formula	symmetry	system	method	remark	result
Zn2TiRh9	P4/mmm	-	ML-DFT-r2SCAN	-	bulk elastic modulus 235 GPa
RuAl(110) on VSi2(11−21) (C40 structure)	-	-	ML-r²SCAN+rVV10	this method failed a lab check	work of separation W$_{sep}$ 4.10 J/m2
MgCaSi$_{2}$P$_{4}$	No. 82	-	ML-r²SCANh	-	total (electronic + ionic) dielectric constant 13.0
β-Ga2O3/β-Al1.25In0.5Ga0.25O3 on β-Al0.75Ga1.25O3(010)	-	-	an ML model of a dielectric-dependent hybrid+SOC	this method failed a lab check	conduction band offset ΔE$_{c}$ (positive if lower in the first layer) 0.34 eV
sulfur in copper at 700 K	-	-	ML-DFT-r2SCAN	-	free energy of grain boundary segregation -0.96 eV
amorphous CaMgO2 on InP	-	-	ML-r²SCAN with hybrid band edges	a learned potential made the glass; this method failed a lab check	conduction band offset ΔE$_{c}$ (positive if lower in the semiconductor) 2.09 eV
Ca$_{12}$Po$_{2}$TeAs$_{3}$N$_{3}$	No. 2	-	ML-DFT-HSE06	-	high-frequency dielectric constant 6.87
crystalline YPt on amorphous Al2O3	-	-	ML-DFT-r2SCAN	a learned potential made the glass	work of adhesion W$_{ad}$ for rigid separation 3.06 J/m2
VNb$_{4}$S$_{8}$	No. 194	-	ML-DFT-PBEsol	-	resistivity ρ at 300 K 108 μΩ·cm
Im$\bar{3}$m Na(100) deposited on F$\bar{4}$3m GaAs(110)	-	-	ML-r²SCAN+rVV10	this method failed a lab check	work of separation W$_{sep}$ 0.84 J/m2
SnTl$_{3}$Rb$_{3}$O$_{8}$	No. 1	(101) slab, from the bulk band edges	ML-r²SCAN+U	-	ionization potential (IP) 4.71 eV
BAs(110)/PtSn$_{2}$ interface	-	-	ML-DFT-r2SCAN	-	γ$_{int}$ 1.25 J/m2